Estimates, from a fitted model

Columns: ML-estimated band-gap energy [eV]; ML-estimated formation enthalpy [eV/atom]; ML-estimated high-frequency dielectric constant; ML-estimated dielectric constant
In0.29Ga0.71N: 2.35 -0.51 5.4 10.6
KCd4Te12S5: 1.30 -0.28 10.2 25.2
Ce0.44Dy0.56O1.9: 3.14 -3.82 4.93 20.4
Na2Ga2SiS6: 3.64 -1.11 4.19 8.2
Ba2LuCu2.99Co0.01O6: 1.17 -2.18 5.2 15.1
Ga0.49Ge0.51: 0.71 -0.02 21.6 26.6
AgPSe2: 1.89 -0.14 10.1 16.6
Cs2Ga6Sn3Te14: 1.11 -0.52 8.5 14.0
NaLi4.4H0.6N2: 2.54 -0.45 3.74 9.6
SrYH5: 2.98 -0.63 5.3 14.2
CdPd2I4: 1.75 -0.48 6.4 9.1
ScYb0.098La0.882O3: 5.06 -3.92 4.28 28.7
Mg1.4Ba0.6Ge: 0.54 -0.51 15.9 24.4
ZnSb2 (No. 58): 0.58 -0.12 16.7 20.2
TlBi2S4F: 1.23 -0.65 10.1 72
K2SnCl3F3: 4.66 -2.30 2.37 7.4
GdP2BiO8: 5.05 -2.69 3.67 15.3
BaAg2SiSe2.8S1.2: 1.95 -0.95 6.1 11.6
HgRb2GeSe4: 2.20 -0.81 5.2 9.6
GaBi2Te4Cl: 0.57 -0.41 15.9 54
Ba3GeSe: 0.62 -1.23 12.6 24.2
Cs2Hg3Br8: 3.08 -1.06 3.52 13.4
Mn0.75Co0.25F2: 6.76 -2.79 2.20 6.8
Y3Al3B2O12: 6.69 -3.54 3.27 10.6